ML-DFT (r2SCAN) gives ZnInGaTe2S2 (P1) a largest longitudinal piezoelectric modulus d of 4.1 pC/N.
ML-r2SCAN+rVV10 and r2SCAN predicts that Ir(HSO$_3$)(SO$_3$) (#9) has a largest longitudinal piezoelectric modulus d of 8.2 pC/N.
ML-DFT (r2SCAN) gives ZnInGaSe2Te2 (C2) a largest longitudinal piezoelectric modulus d of 2.9 pC/N.
ML-r2SCAN+rVV10 and r2SCAN gives Ca5Al4Te4S7 (Imm2) a largest longitudinal piezoelectric modulus d of 8.5 pC/N.
ML-r2SCAN+rVV10 and r2SCAN predicts that La$_2$Te$_3$ (#44) has a largest longitudinal piezoelectric modulus d of 16.0 pC/N.
ML-DFT (r2SCAN) gives CaCuMo$_2$O$_8$ (#1) a largest longitudinal piezoelectric modulus d of 7.5 pC/N.
ML-DFT (r2SCAN) gives Dy$_3$YS$_6$ (#36) a largest longitudinal piezoelectric modulus d of 2.3 pC/N.
ML-r2SCAN+rVV10 and r2SCAN predicts that In$_7$BSe$_{20}$ (#8) has a largest longitudinal piezoelectric modulus d of 27.8 pC/N.
ML-r2SCAN+U and HSE06 predicts that CrSc2MoO6 (R3) has a largest longitudinal piezoelectric modulus d of 3.5 pC/N.
ML-DFT (r2SCAN) gives GaAlS3 (Pna21) a largest longitudinal piezoelectric modulus d of 3.2 pC/N.
ML-r2SCAN+U and HSE06 gives GeTiO$_4$ (#109) a largest longitudinal piezoelectric modulus d of 3.2 pC/N.
ML-DFT (r2SCAN) gives ZnTeP$_2$ (#115) a largest longitudinal piezoelectric modulus d of 1.3 pC/N.
ML-r2SCAN+rVV10 and r2SCAN gives As2O2(SeO4) (P21212) a largest longitudinal piezoelectric modulus d of 4.2 pC/N.
ML-r2SCAN+rVV10 and r2SCAN gives CsIn$_3$P$_2$Se$_2$ (#115) a largest longitudinal piezoelectric modulus d of 1.8 pC/N.
ML-DFT (r2SCAN) predicts that CaCdZn2S4 (I-42m) has a largest longitudinal piezoelectric modulus d of 10.4 pC/N.
ML-r2SCAN+rVV10 and r2SCAN gives Cd$_3$CoTe$_4$ (#215) a largest longitudinal piezoelectric modulus d of 1.7 pC/N.